amorphous TiInSe (atomic ratio Ti:In:Se = 77:14:9)
functional: ML-r2SCAN with HSE06's shift
remark: a learned potential made the glass; this method failed a lab check
predicted Tauc gap: 2.70 eV

amorphous Mg46Al29Sb25 oxide
functional: ML-r2SCAN
remark: a learned potential made the glass
predicted gap with tail states: 3.21 eV